Estimates, from a fitted model

ML-estimated band gap [eV]:
La2NbVS8: 1.36
BaLaAgTe3 (Cmcm, orthorhombic): 1.68
Mn5Cd2Fe2O14: 1.36
Gd4S4O3: 2.53
Rb0.5K0.5GeB3O7: 5.41
CsNi2Tl3O7: 1.51
Sc3GaTe6: 0.56
Ca6LiC2N7: 3.15
Rb2AgBi0.2Sb0.8Br6: 2.10
Ba0.3Ca0.7Fe1.79Se3: 0.29
SrHgSiSe4: 2.59
Li0.95Na0.05PNiO4: 5.09
CsBiZnSe3: 1.45
YbCl2.25F0.75: 4.15
Ta11Bi5O30: 2.75
K2LaI5: 3.70
Li2SnPdS4: 1.57
Sb0.9Sc0.1Te3: 0.56
Cs2IYCl6: 3.47
Y0.8In0.2CuW2O8: 2.00
BaAl2S3.2Te0.8: 3.83
RbH10C6N2: 4.16
C5H7ClO2Pd: 3.18
Ba7(SnTe3)5: 0.98
Na2Zn3S8Si2: 3.72
Rb0.97K0.03Br: 6.99
CdSi0.7Sn0.3As2: 1.06
CsPSO6: 7.37
Y1.84Mo0.16Te3: 0.77
W0.95Mo0.05Se2: 1.58
LiBaSb3S6: 1.85
Bi6Hg9I27InS6: 1.96